tetragonal BaCrN$_{2}$ (barium chromium nitride) (space group I$\bar{4}$2d) was studied in ML-DFT-r2SCAN, where its cohesive energy with SOC equals 4.65 eV/atom.
Within ML-DFT-r2SCAN, Ba3Ho2O7 (space group I4/mmm) is found to have a lowest Drude plasma frequency of 0.80 eV.
Within ML-DFT-r2SCAN, orthorhombic Sr$_{2}$GaSi$_{3}$ (strontium gallium silicide) (space group Fmmm) is found to have a density of states at the Fermi energy of 0.431 per eV per atom.
monoclinic Li$_{2}$CdBr$_{4}$ (lithium cadmium bromide) (space group P2$_{1}$/m) was studied in ML-r2SCAN+rVV10, where its DOS effective mass m*$_{DOS}$ (holes) equals 3.37 m₀.
tetragonal V-Cr-Ti compound V$_{5}$CrTi$_{4}$ (space group P4/mmm) was studied in ML-DFT-r2SCAN, where its interconnect figure of merit ρλ equals 9.2 ×10⁻¹⁶ Ω m².
Within ML-r2SCAN+rVV10, Ba6PS2I3 (space group C2/m) is found to have a lowest Drude plasma frequency of 2.67 eV.
orthorhombic Y$_{3}$Co$_{2}$Ge$_{3}$ (yttrium cobalt germanide) (space group Cmcm) was studied in ML-DFT-r2SCAN, where its d(log moment)/d(log volume) equals 1.34.
orthorhombic CaZn$_{2}$Te$_{3}$Mo$_{3}$O$_{18}$ (space group P2$_{1}$2$_{1}$2) was studied in ML-r2SCAN+U+rVV10 shifted to the HSE06 gap, where its Δn(λ → ∞) equals 0.131.
Within ML-DFT-r2SCAN, As2TeSe6 (space group C2/m) is found to have a v$_{l}$ of 3.19 km/s.
tetragonal Sr-Pt-Au-Al compound Sr$_{5}$Pt$_{4}$AuAl$_{15}$ (space group I4mm) was studied in ML-DFT-r2SCAN, where its spin-orbit-corrected formation energy per atom equals -0.70 eV/atom.
Within ML-DFT-r2SCAN, hexagonal Au$_{3}$Sb$_{2}$Te$_{2}$ (space group P6/mmm) is found to have an imaginary part of the interband dielectric function at 0.75 eV of 62.
Within ML-DFT-r2SCAN, orthorhombic Li$_{3}$Cu$_{4}$Ge$_{4}$ (lithium copper germanide) (space group Immm) is found to have a reflectivity (450 nm) of 39.6 %.
Mg3ZrO6 (space group R-3) (at 300 K) was studied in ML-DFT-r2SCAN, where its Wigner coherence term as a percentage of total κ$_{L}$ equals 19.8.
Within ML-r2SCAN shifted to the HSE06 gap, triclinic Ni$_{4}$O(AsO$_{4}$)$_{2}$ (space group P$\bar{1}$) is found to have a photon energy hν at the 10 per micron onset of direct absorption of 5.11 eV.
Within ML-DFT-r2SCAN, LaHo3Zn12Sb3Pt3 (space group Pm) is found to have an imaginary permittivity ε″ at 633 nm of 23.2.
Within ML-r2SCAN+rVV10, monoclinic ScGeSe$_{3}$ (space group Pc) (temp. 300 K) is found to have a median mean free path of heat-carrying phonons of 38 nm.